Values estimated by a neural network for possibly hypothetical materials

| Compound | Space group | Case | Theory | Remark | Ionization energy [eV] |
|---|---|---|---|---|---|
| PrPS | Pnma, no. 62 | (001) facet | ML-r2SCAN | 4f levels left out | 5.47 |